Approximate values: calculated results with some random noise added.

Our approximate r2SCAN meta-GGA estimate of the ε(+/0) − Ev for P on Si's site next to a vacancy of Ge in zinc-blende SiGe (F-43m, an ordered alloy) (remark: P_Si–v_Ge(+1) can rearrange into a lower defect; P_Si–v_Ge(0) can rearrange into a lower defect; at or just beyond a band edge in HSE06) is -0.29 eV.
Result for P-3m1 SrZn2P2(0001) on P-3m1 CaMg2Sb2(0001), approximate r2SCAN+rVV10 with HSE06 band edges level, conduction band offset (SrZn₂P₂ relative to CaMg₂Sb₂): about -0.2 eV.
Based on approximate PBE0, the pairing energy (positive means attraction) for La_{Zr}′ + Hᵢ′ → (La_{Zr}–Hᵢ)′′ for La on Zr's site next to interstitial H in HfZrO4 (Pc, an ordered alloy) is estimated at about 0.52 eV.
Our approximate r2SCAN meta-GGA estimate of the migration barrier in all three dimensions for vacancy-mediated fluorine diffusion on the oxygen sublattice in rutile TiO₂ (P4₂/mnm, tetragonal, charge state +3) (remark: The guest and the vacancy have formal charges of one sign, so they may repel, and be kept together only by the definition) is 0.9 eV.
The approximate HSE06 hybrid DFT value of the highest saddle-point energy for solute jumps for Sc migration by the vacancy mechanism in In2O3 (Ia-3, bixbyite, on In's site, paired with a vacancy of In, charge -3) is about 2.3 eV.
Note that the approximate r2SCAN meta-GGA migration barrier in all three dimensions for interstitial gold diffusion in cuprite Cu₂O (Pn3̄m, cubic, charge state +1) (remark: The lowest form's or the saddle's largest moves, in the smaller cell and then in HSE06, add up to over 0.8 Å, so HSE06's value is less sure) is about 0.7 eV.
The ε(3+/+) − Ev that approximate r2SCAN meta-GGA assigns to Si on Y's site next to interstitial O in cubic Y2O3 (Ia-3) (remark: the host may rearrange around Si_Y–O_i(+3)) is 0.2 eV.
Estimated conduction band offset (ZrO₂ relative to MgTi₂O₅) for Fm-3m ZrO2(110) on Cmcm MgTi2O5(001) (approximate r2SCAN+rVV10 with HSE06 band edges): 1.36 eV.
What does approximate HSE06+SOC give for the conduction band offset (GaAs₀.₆₂₅P₀.₃₇₅ relative to In₀.₃₁₂₅Ga₀.₆₈₇₅P) of an InₓGa₁₋ₓP (x = 0.3125)/GaAs₁₋ₓPₓ (x = 0.375) heterostructure on a (001) Al₀.₆₈₇₅Ga₀.₃₁₂₅P substrate? about 0.2 eV.
